Calculated results with some random noise added

Calculations on the (Zn$_{\mathrm{In}}$–V$_{\mathrm{In}}$) defect complex in bixbyite In$_{2}$O$_{3}$ (space group Ia$\bar{3}$, #206) with approximate HSE06 (remark: the host may rearrange around Zn_In–v_In(0)) yield a pairing energy for neutral pair from neutral constituents (energy cost of separating the pair) of 0.75 eV.